Estimates from a network trained on simulations for possibly hypothetical materials (not calculations):

a-SiO2/a-HfO2 interface with Nb–Zr oxide interlayer (cation ratio 50:50) by ML-r2SCAN (remark: a learned potential made the glass; this method failed a lab check; the HfO2 is largely crystalline) -> shift in threshold voltage -0.114 V
a-SiO2/a-HfO2 interface with C–Ti oxide interlayer (cation ratio 75:25) by ML-r2SCAN (remark: a learned potential made the glass; this method failed a lab check; the HfO2 is largely crystalline) -> shift in threshold voltage -0.407 V
a-SiO2/a-HfO2 interface with Ag–Mo oxide interlayer (cation ratio 75:25) by ML-r2SCAN (remark: a learned potential made the glass; this method failed a lab check; the HfO2 is largely crystalline) -> shift in threshold voltage -0.859 V
amorphous SiO2/HfO2 with an oxide layer of 75% Pm and 25% Nb by ML-r2SCAN (remark: a learned potential made the glass; this method failed a lab check; the HfO2 is largely crystalline) -> shift in threshold voltage -0.404 V
a-SiO2/a-HfO2 interface with Ho–Ta oxide interlayer (cation ratio 50:50) by ML-r2SCAN (remark: a learned potential made the glass; this method failed a lab check; the HfO2 is largely crystalline) -> shift in threshold voltage -0.150 V
a-SiO2/a-HfO2 interface with Ba–Tl oxide interlayer (cation ratio 50:50) by ML-r2SCAN (remark: a learned potential made the glass; this method failed a lab check; the HfO2 is largely crystalline) -> shift in threshold voltage -1.284 V
a-SiO2/a-HfO2 interface with Tc–Ga oxide interlayer (cation ratio 75:25) by ML-r2SCAN (remark: a learned potential made the glass; this method failed a lab check; the HfO2 is largely crystalline) -> shift in threshold voltage -0.117 V
amorphous SiO2/HfO2 with an oxide layer of 75% Ho and 25% Mg by ML-r2SCAN (remark: a learned potential made the glass; this method failed a lab check; the HfO2 is largely crystalline) -> shift in threshold voltage -0.348 V
a-SiO2/a-HfO2 interface with Sc–Na oxide interlayer (cation ratio 75:25) by ML-r2SCAN (remark: a learned potential made the glass; this method failed a lab check; the HfO2 is largely crystalline) -> shift in threshold voltage -0.622 V
amorphous SiO2/HfO2 with an oxide layer of 50% La and 50% Na by ML-r2SCAN (remark: a learned potential made the glass; this method failed a lab check; the HfO2 is largely crystalline) -> shift in threshold voltage -1.200 V
a-SiO2/a-HfO2 interface with Tl–Ti oxide interlayer (cation ratio 50:50) by ML-r2SCAN (remark: a learned potential made the glass; this method failed a lab check; the HfO2 is largely crystalline) -> shift in threshold voltage -0.644 V
a-SiO2/a-HfO2 interface with In–Sr oxide interlayer (cation ratio 75:25) by ML-r2SCAN (remark: a learned potential made the glass; this method failed a lab check; the HfO2 is largely crystalline) -> shift in threshold voltage -0.513 V
a-SiO2/a-HfO2 interface with Ti–Tc oxide interlayer (cation ratio 75:25) by ML-r2SCAN (remark: a learned potential made the glass; this method failed a lab check; the HfO2 is largely crystalline) -> shift in threshold voltage -0.243 V
a-SiO2/a-HfO2 interface with Li–Be oxide interlayer (cation ratio 75:25) by ML-r2SCAN (remark: a learned potential made the glass; this method failed a lab check; the HfO2 is largely crystalline) -> shift in threshold voltage -0.677 V
amorphous SiO2/HfO2 with an oxide layer of 75% Lu and 25% W by ML-r2SCAN (remark: a learned potential made the glass; this method failed a lab check; the HfO2 is largely crystalline) -> shift in threshold voltage -0.121 V
amorphous SiO2/HfO2 with an oxide layer of 50% Sm and 50% Sr by ML-r2SCAN (remark: a learned potential made the glass; this method failed a lab check; the HfO2 is largely crystalline) -> shift in threshold voltage -0.892 V